Surrogate-model predictions

ML-HSE06 predicts that a single Zn atom replacing Sn with Be substituting for Sn as its nearest neighbour in tetragonal SnO (remark: shallow levels aren't counted) has a thermodynamic 0/-1 level above the valence band of 0.39 eV.
estimated HSE06 predicts that the C_N-In_B complex in h-BN (remark: shallow levels aren't counted) has a 0/-1 level, VBM-referenced of 2.58 eV.
ML-predicted HSE06 predicts that the nearest-neighbour configuration of substitutional Hf on the Ga site and Mn occupying one Ga site in wurtzite GaN (remark: shallow levels aren't counted) has a transition level above valence band (+1/0) of 1.2 eV.
estimated HSE06 predicts that Sc substituting for Hf paired with a N atom at an interstitial site in monoclinic HfO2 (P21/c) (remark: shallow levels aren't counted) has a ε(0/-2) − E_V of 2.9 eV.
ML-HSE06 gives an extra Mn atom between lattice sites with B on the Ga sublattice as its nearest neighbour in InGaZnO4 (P2/m) (an ordered alloy) (remark: shallow levels aren't counted) a transition level above valence band (+4/+3) of 0.55 eV.
ML-estimated HSE06 predicts that P at an O site next to Zr in place of one Si atom in α-quartz SiO2 (P3221) (remark: shallow levels aren't counted) has a +3/+2 level, VBM-referenced of 1.16 eV.
surrogate HSE06 gives the 1NN complex of one F atom in place of a host O atom with Ti at a site normally held by Zr in Hf0.5Zr0.5O2 in hafnia's polar orthorhombic form, with Hf and Zr in alternate (001) planes (remark: shallow levels aren't counted) a ε(+2/+1) above the valence band maximum of 0.51 eV.
ML-HSE06 gives F on O's site next to interstitial Mn in α-Al2O3 (remark: shallow levels aren't counted) a ε(0/-1) − E_V of 7.27 eV.